These notes report only estimates from a machine-learned model of what the named methods would give, not calculations or measurements. Some random noise has been added.

ML-r2SCAN+rVV10 puts the interfacial work of separation (both surfaces relaxed, impurity retained by the one that binds it more strongly) for the NiAl(110)/MoSi2(001) (molybdenum disilicide structure) junction incorporating a sheet density of 1.1e15 N atoms per cm² (remark: this method has passed no lab check, and failed one on pairs that react) at about 3.35 J/m2.
ML-r2SCAN predicts the best-site segregation energy for one C atom in place of a host Si atom in the interfacial region of YGe/Si(111) (remark: an idealized interface) to be -0.5 eV.
In the ML-HSE06 description of the first-neighbour pair formed by the Na-on-Ge substitution and substitutional Sc on the Si site in SiGe (F-43m), the pairing energy (isolated neutral defects minus neutral pair, positive if bound) is about 2.9 eV.
The ML-r2SCAN+rVV10 relaxed interfacial work of separation for Pt(001) deposited over an amount of B equivalent to 0.38 ML on IrO2(110) (rutile structure) (remark: this method has passed no lab check, and failed one on pairs that react) is 2.5 J/m².
Q: What is the ML-r2SCAN relaxed film-substrate work of separation for the Pt(001)/rutile-type IrO2(100) stack with 2/3 ML of C between the layers (remark: not checked against measurements)? A: 1.68 J/m².
[ML-HSE06] The defect-pair binding energy for the La_Ge substitutional defect adjacent to an extra C atom between lattice sites in Ge (Fd-3m) (remark: all defects neutral) is 1.9 eV.
For the Ga-on-Si substitution at the interface of Al on SiGe(110) (remark: an idealized interface), we find the ML-r2SCAN bulk-to-interface transfer energy (dopant energy at the best interface site minus that in the semiconductor) to be about -0.4 eV.
For InGaZnO4 (P2/m) containing the Ga monovacancy and Au on the In sublattice as nearest neighbours, ML-HSE06 gives the pairing energy (isolated neutral defects minus neutral pair, positive if bound) as 1.2 eV.
Based on ML-HSE06, the binding energy (neutral pair relative to its separate neutral parts, positive if bound) for InP (F-43m) containing the Sc interstitial and an extra Au atom between lattice sites as nearest neighbours is estimated at about 1.27 eV.
The best-site segregation energy obtained with ML-r2SCAN for Sb occupying one Si site at the junction of amorphous CaO and Si(001) (remark: an idealized interface; a learned potential made the glass) is about -0.1 eV.
